Predictions of a model fitted to DFT for known or invented materials.

compound	symmetry	system	theory	remark	result
NbPd15B8	Cm, No. 8	-	ML-r2SCAN meta-GGA	-	energy of formation -0.22 eV/atom
La5NSe4	I4/mmm	-	ML-r²SCAN, quasi-harmonic to first order	-	mean linear thermal expansion at 300 K by r2SCAN 11.0 10⁻⁶/K
scandium orthophosphate (ScPO4)	I41/amd, No. 141	Li_i defect	an ML model of the study of a defect (r²SCAN, against HSE06's band edges, with one trapped carrier's self-interaction removed)	further charges may be stable	defect's formation energy in mid-gap, under the growth that favours it 0.49 eV
ZnBi4	Fddd, No. 70	(001) surface	ML-r²SCAN+rVV10	-	surface energy 0.35 J/m2
Ru2Si on InAlP2(001)	-	-	ML-r2SCAN meta-GGA	-	interface energy 0.73 J/m²
non-crystalline Hf0.63Zr0.28Bi0.09O1.955	-	-	ML-r²SCAN+rVV10	a learned potential made the glass	formation energy -3.54 eV/atom
CrRu27Si26	Pm-3m, No. 221	-	ML-r2SCAN meta-GGA	-	bulk modulus 283 GPa
Si3Mo2O12	P2/m, No. 10	-	ML-r²SCAN+rVV10	-	shear modulus 43.9 GPa
4H-SiC/a-Ba0.8Mg0.2O interface	-	-	ML-r²SCAN with hybrid band edges	a learned potential made the glass; this method failed a lab check	electron barrier -0.24 eV
Ba6CrS5	I-4m2, No. 119	(101) surface	ML-r²SCAN+rVV10	-	surface energy 0.59 J/m2
SrSmAlO4	I4mm, No. 107	-	ML-r2SCAN meta-GGA	-	static permittivity 18.9
BaNiO2	Cmcm, No. 63	C_O defect	ML-HSE06 hybrid DFT	further charges may be stable	transition level above valence band (0/-1) 1.41 eV
InPS3	Cmc21	-	ML-HSEsol	-	static permittivity 16.6
RhF3(10-14)/Sn2S3(001) heterostructure	-	-	ML-r²SCAN+rVV10 with HSE06 band edges	-	valence offset (film less substrate) -1.17 eV
HoBO3	R-3c	-	ML-HSE06 hybrid DFT	-	electronic permittivity 3.09
MgTe2(110)/RbErS2(10-14) heterostructure	-	-	ML-r²SCAN+rVV10 with HSE06 band edges	4f levels left out	valence offset (film less substrate) 0.83 eV